Machine-learning estimates, not calculations

Ca(001) on Mo2C(101) (ζ-Fe2N structure) | estimated r2SCAN+rVV10 (remark: this method has passed no lab check, and failed one on pairs that react) | ideal work of separation 2.3 J/m2
rhombohedral Bi2Te2S(0001) with a cubic Ir(100) overlayer | estimated r2SCAN+rVV10 (remark: this method failed a lab check: work of separation) | ideal work of separation 1.7 J/m2
P6/mmm ZrB2(11-20) on Pnma IrGe(011) | estimated r2SCAN+rVV10 | ideal work of separation 4.3 J/m2
trigonal ZrTe2(0001) with a hexagonal Ti3Se4(10-10) overlayer | estimated r2SCAN+rVV10 | ideal work of separation 0.9 J/m2
orthorhombic ThSe2(100) with a cubic SrMg(110) overlayer | estimated r2SCAN+rVV10 (remark: this method failed a lab check: work of separation) | ideal work of separation 1.2 J/m2
orthorhombic Ca2Sn(001) with an orthorhombic Pt2Ge3(001) overlayer | estimated r2SCAN+rVV10 (remark: this method failed a lab check: work of separation) | ideal work of separation 1.7 J/m2
Al(111) on TiB(101) (FeB structure) | estimated r2SCAN+rVV10 (remark: this method has passed no lab check, and failed one on pairs that react) | ideal work of separation 3 J/m2
cubic CaS(100) with a bcc Nb(100) overlayer | estimated r2SCAN+rVV10 (remark: this method failed a lab check: work of separation) | ideal work of separation 1.2 J/m2
cubic SrMg(110) with a hexagonal Ti5Si3(10-10) overlayer | estimated r2SCAN+rVV10 | ideal work of separation 2.1 J/m2
P6/mmm TaB2(10-11) on P-3m1 MgCl2(0001) | estimated r2SCAN+rVV10 (remark: this method failed a lab check: work of separation) | ideal work of separation 0.3 J/m2
fluorite-type PbF2(111) covered by Fe(110) | estimated r2SCAN+rVV10 (remark: this method failed a lab check: a work of adhesion's change between two substrates) | ideal work of separation 1.2 J/m2
triclinic HfZrO4(001) [baddeleyite (001)] with an orthorhombic NaAlF4(010) overlayer | estimated r2SCAN+rVV10 | ideal work of separation 0.6 J/m2
A15 Nb3Te(111) with an orthorhombic ZrGe2(010) overlayer | estimated r2SCAN+rVV10 | ideal work of separation 3.7 J/m2
cubic CaO(100) with a TiSi2(111) [Fddd] overlayer | estimated r2SCAN+rVV10 (remark: this method failed a lab check: work of separation) | ideal work of separation 0.8 J/m2
cubic BaSnO3(100) with a tetragonal TaO2(110) overlayer | estimated r2SCAN+rVV10 (remark: this method failed a lab check: work of separation) | ideal work of separation 2.5 J/m2
tetragonal Ta2Se(001) with a hexagonal Zr(0001) overlayer | estimated r2SCAN+rVV10 | ideal work of separation 2 J/m2
MAX-phase V2GaC(0001) with a hexagonal Ti2AlC(0001) overlayer | estimated r2SCAN+rVV10 | ideal work of separation 5.4 J/m2
orthorhombic Pd3Te2(110) with a trigonal NiTe2(0001) overlayer | estimated r2SCAN+rVV10 | ideal work of separation 1 J/m2
bcc Mo(100) with a cubic ThN(100) overlayer | estimated r2SCAN+rVV10 | ideal work of separation 2.9 J/m2
hexagonal MnAs(10-11) with a hexagonal Sr(0001) overlayer | estimated r2SCAN+rVV10 | ideal work of separation 1.9 J/m2
Pm-3m YZn(100) on Immm V3B4(112) | estimated r2SCAN+rVV10 | ideal work of separation 3.2 J/m2
B2 YAg(100) with a cubic HfB12(100) overlayer | estimated r2SCAN+rVV10 | ideal work of separation 4.2 J/m2
cubic NaF(100) with a trigonal SrMg2As2(0001) overlayer | estimated r2SCAN+rVV10 | ideal work of separation 0.5 J/m2
orthorhombic ScSi(010) with a CaCu5-type ThIr5(10-10) overlayer | estimated r2SCAN+rVV10 | ideal work of separation 3.9 J/m2